Approximate values from a learned model (not calculations)

ML-r²SCAN+rVV10 with HSE06 band edges predicts that a cubic CdSe(100)/BaSrTi2O6(110) [perovskite (100)] heterostructure has a valence band discontinuity ΔE_v (positive if higher in the film) of 1.93 eV.

an ML model of a dielectric-dependent hybrid with spin–orbit coupling predicts that β-Al1.25In0.25Ga0.5O3/β-Al0.75In0.5Ga0.75O3 on β-Al1.5Ga0.5O3(001) (remark: this method failed a lab check) has a conduction band discontinuity ΔE_c (positive if higher in the second layer) of -0.73 eV.

ML-r²SCAN+U gives Rb4WO5 in I4, tetragonal a static k value of 9.5.

ML-r²SCAN+U and HSE06 predicts that Mn3FeNb8O24 in P2, monoclinic has a clamped-ion dielectric permittivity ε(∞) of 4.88.

ML-r²SCAN+rVV10 with HSE06 band edges predicts that the BiOI monolayer/RuAl(110) interface (remark: this method failed a lab check) has a Φ_Bn of -0.47 eV.

ML-r2SCAN meta-GGA predicts that Ba8Y2Ga in Imm2, orthorhombic has a ħω_p of 1.09 eV.

ML-r2SCAN meta-GGA predicts that a Cr2TiTe4(0 1 0) slab in Cm, monoclinic has an electron work function of 4.85 eV.

ML-r²SCAN+rVV10 with HSE06 band edges gives a Ca4Bi2O(001)/Ca2AsI(10-14) heterostructure a valence band discontinuity ΔE_v (positive if higher in the film) of 1.11 eV.

ML-r2SCAN meta-GGA predicts that Ga2Ni9Sn in P4/mmm, tetragonal has a predicted electronic band gap of 0.00 eV.

an ML model of a dielectric-dependent hybrid with spin–orbit coupling predicts that SrSnxGe1−xO3 (x = 0.75)/BaxPb1−xZrO3 (x = 0.5) on a (001) KTa0.75Nb0.25O3 substrate (remark: this method failed a lab check) has a conduction band discontinuity ΔE_c (positive if higher in the second layer) of 1.21 eV.

ML-r2SCAN meta-GGA predicts that a FePd2Ga4(1 1 0) slab in I4/mmm, tetragonal has a γ_surf of 1.07 J m-2.

ML-r2SCAN meta-GGA predicts that the Ag(Cl) alloy at 600 K has a free energy of grain boundary segregation of -0.49 eV.

ML-r²SCAN+D3 gives non-crystalline Ge41Te13Se46 (remark: a learned potential made the glass) a predicted band gap excluding tail states of 1.36 eV.

ML-r²SCAN+rVV10 gives bilayer AcTe2Se (remark: this method failed a lab check) a W_sep of 0.361 J m-2.

ML-HSE06 hybrid DFT gives TiH2Se2 in C2/m, monoclinic a predicted electronic band gap of 0.78 eV.

ML-r²SCAN+rVV10 with HSE06 band edges predicts that monoclinic MoO2(10-1) on a La2O2Te(103) substrate (remark: this method failed a lab check) has a Φ_Bn of 2.13 eV.